Estimates, from a fitted model

# ML-estimated fundamental band gap [eV]; ML-estimated bulk modulus [gigapascals]; ML-estimated formation enthalpy [eV/atom]; ML-estimated static dielectric constant; ML-estimated thermal conductivity [W m⁻¹ K⁻¹]
As2 Cs2 Ge1 Se9 = 1.7 15 -0.50 10.7 0.57
Ho0.95Nd0.05N = 1.7 180 -1.9 53 5.9
GaAs0.02P0.98 = 2.2 90 -0.52 11.2 49
InGaCuS3.48Se0.02 = 1.9 59 -0.74 10.1 2.3
Mg0.06Ga1.94O3 = 5.1 190 -2.3 11.2 10
Ag2 B2 S7 V1 (P21/c, No. 14) = 1.3 31 -0.50 10.2 1.2
Mn2PCl2 = 2.5 34 -1.1 9.1 2.2
Bi2 Ge1 Se5 = 0.62 40 -0.33 76 0.74
Lu0.3Dy0.7VO4 = 3.6 140 -3.2 11.1 6.5
Na0.98Ag0.02O2 = 2.0 28 -0.9 6.1 2.6
Ir2 Sn3 Te3 = 0.25 100 -0.47 25.0 7.8
Cd4 In5 Rb1 Se12 = 1.7 28 -0.73 10.6 1.1
Gd2 In3 P5 = 1.0 69 -0.8 18.4 4.1
Mo1 O5 Rb4 = 3.6 32 -2.0 8.8 0.9
Zn0.2Cu0.8As2 = 0.9 76 -0.10 16.1 3.1
FeCl0.5I0.5O = 1.9 34 -1.3 9.4 4.5
PbTe0.14Se0.86 = 0.18 50 -0.47 301 1.2
Br3 O6 Sr3 Te1 = 3.4 50 -2.2 9.2 1.1
Ga2 Hg1 S2 Se2 = 2.4 44 -0.67 11.7 1.3
Ag3 Cs3 Na2 Se12 Zr4 = 1.2 32 -1.3 28.4 0.51
ONbN2 = 1.8 180 -1.2 22.4 10
Ga2 Mg1 O6 (P42/mnm, No. 136) = 4.9 180 -1.9 9.3 10
La2 Se5 Zr1 = 1.1 69 -2.0 27.2 1.1
Ba0.83Eu0.001Cl1.169I (Pnma) = 4.1 25 -2.3 8.5 0.8
Ga1 K1 S4 Si1 (P21/m, No. 11) = 3.8 23 -1.1 7.7 1.6
Ca1 O4 Sr3 = 5.7 100 -3.1 15.1 5.4
CoSbO3 = 2.4 120 -1.5 14.6 4.7
Ga1 La4 S9 Sb1 = 2.3 56 -1.8 18.5 0.8
K0.95Rb0.05MnF3 (Pm-3m, No. 221) = 7.3 65 -3.0 8.2 2.9
Ag0.08Na1.92Be4B4O11 = 5.6 57 -2.8 5.9 3.8
Br3 Gd3 Mo1 O6 = 2.8 76 -2.9 15.6 1.4
Rb2CeP2S7 = 2.4 21 -1.3 8.3 0.9